Estimates, from a fitted model

Columns: ML-estimated Debye temperature [K]; ML-estimated atomic volume [Å³/atom]; ML-estimated temperature of fusion [K]; ML-estimated formation enthalpy [eV/atom]; ML-estimated Young modulus [gigapascals]
Pd6W6C is 337 14.25 1931 -0.09 290
LaV3 is 222 18.61 1402 0.09 68
CoTe (F-43m) is 248 18.29 1273 -0.18 100
Ir0.58Cr0.144Rb0.216Se2 is 187 23.5 1197 -0.49 55
Na3BiO3 is 285 15.90 1008 -1.6 56
Zr2Ni0.71Fe0.29 is 227 18.69 1307 -0.31 75
SrCuSi3 is 448 18.36 1272 -0.31 130
Ca0.7Sr0.3Pd3P is 235 17.02 1452 -0.9 120
ZrAl2Si (I4mm) is 559 16.79 1804 -0.58 210
HfAlFe2 is 434 13.87 1762 -0.35 250
LaMgCu4 is 269 17.02 1099 -0.18 80
Gd5V3O7Se6 is 277 16.57 1696 -2.6 110
Nb1.85Zr0.15AlC is 546 14.60 2339 -0.58 280
Rb3Cd4Cl is 131 35.5 687 -0.55 18
CaCu2GeTe2Se2 is 207 25.1 1036 -0.63 46
Ag2MgGeO4 is 241 13.60 1302 -1.6 45
Tb1.94H3.06Si4 is 431 14.13 1208 -0.45 130
SrMnGa is 234 25.2 1115 -0.27 59
PrAl2Ge2 is 307 21.8 1343 -0.55 90
Hf0.17Ta0.83 (Im-3m) is 237 18.75 2946 -0.04 160
Nb2Cu4TeO11 is 370 12.62 1379 -1.7 110
Y2Ge5Rh3 (Cmc21) is 331 17.45 1596 -0.8 150
PtHoGe is 267 18.89 1983 -1.2 150
Na0.98Li0.02MnF4 is 348 12.80 896 -2.9 51
CaAs12Os4 is 350 18.25 1601 -0.35 180
Pr2Te2Ru3Cl11 is 195 25.1 869 -1.4 38
SeC6 is 398 12.82 1055 0.31 63
Y3Fe2H3O9 is 502 10.86 1477 -2.5 160
Hf1.04Mn1.06P0.828N0.072 is 403 14.43 2113 -1.0 260
Ni2Ge3S3 is 371 16.73 1046 -0.37 120
W5As0.44B2.56 is 423 12.23 2714 -0.23 410
TbRuP2 is 380 17.07 1837 -1.1 190